# Learned estimates of DFT results for possibly hypothetical materials (not first-principles results)

We ran ML-r2SCAN+U on O8SrV4 in Cm, #8 (remark: without LO-TO splitting) and found that its highest zone-center phonon is 720 cm-1. We ran ML-r²SCAN on AgHfScO4 in I-4 (remark: without LO-TO splitting) and found that its highest zone-center phonon is 715 cm-1.